Estimates for ideal, clean interfaces

Compound, Functional, Work of separation [J/m²]
tetragonal lead titanate (100)/YNiSb(100), ML-estimated r2SCAN+rVV10, 1.64
P63mc Ru7B3(10-10) on C2/m TaSb2(10-1), ML-estimated r2SCAN+rVV10, 2.7
thorium(111)/Nb2Se(100), ML-estimated r2SCAN+rVV10, 2.31
I-42d AgGaTe2(101) on C2/m CuNbO3(110), ML-estimated r2SCAN+rVV10, 0.5